Estimates for ideal, clean interfaces

ML-r2SCAN+rVV10 gives cubic ScAl3(100) covered by cubic ZrRu(100) a work of separation of 4.76 J/m². ML-r2SCAN+rVV10 gives half-Heusler NdPdBi(110) covered by spinel ZnCr2O4(110) a work of separation of 2.04 J/m². ML-r2SCAN+rVV10 gives hexagonal MoS2(0001) covered by monoclinic NdCuS2(001) a work of separation of 0.26 J/m². ML-r2SCAN+rVV10 gives hexagonal Hf3Al3C5(0001) covered by hexagonal Dy(10-10) a work of separation of 2.86 J/m². ML-r2SCAN+rVV10 predicts that P63/mmc Ti3Al(10-10) on P63/mmc Lu(0001) has a work of separation of 3.18 J/m². ML-r2SCAN+rVV10 predicts that the Os(0001)/Ti-terminated PbTiO3(100) interface (remark: this method failed a lab check: a work of adhesion's change between two substrates) has a work of separation of 2.03 J/m². ML-r2SCAN+rVV10 gives tetragonal K2PtCl4(001) covered by rhombohedral RbHoS2(0001) a work of separation of 0.67 J/m². ML-r2SCAN+rVV10 predicts that rhombohedral Ge4As2Te7(0001) covered by orthorhombic Cu2GeTe3(101) (remark: this method failed a lab check: work of separation) has a work of separation of 0.49 J/m². ML-r2SCAN+rVV10 predicts that orthorhombic OsP2(010) covered by orthorhombic YSi(010) (remark: this method failed a lab check: work of separation) has a work of separation of 2.16 J/m². ML-r2SCAN+rVV10 gives the Li(110)/YVO4(110) interface (remark: this method failed a lab check: a work of adhesion's change between two substrates) a work of separation of 1.3 J/m². ML-r2SCAN+rVV10 gives cubic Pd3Sn(100) covered by orthorhombic CoB(210) a work of separation of 3.92 J/m². ML-r2SCAN+rVV10 predicts that I-4 BAsO4(100) on I-4 BPO4(100) has a work of separation of 1.56 J/m².